# Estimates from a network trained on simulations

According to an ML model of a learned potential, amorphous S41Ge25Si18Sb16 has a density of 3.22 g/cm³.
According to an ML model of a learned potential, amorphous As30Sb4Se40S26 has a density of 3.82 g/cm³.
At the ML model of a learned potential level, amorphous Ge47Al10Te43 shows a density of 5.08 g/cm³.
At the ML model of a learned potential level, amorphous Al0.66Y0.2La0.14O0.81N0.46 shows a density of 4.13 g/cm³.